ML-r²SCAN with HSE06's shift gives 52.7Al2O3-47.3SiO2 glass (mol%) (remark: a learned potential made the glass; this method failed a lab check) an estimated Tauc gap of 5.97 eV.
ML-r2SCAN meta-GGA gives the (100) surface of Sc2CoO4 (space group Cmce) (from the bulk band edges) an ionization energy of 5.43 eV.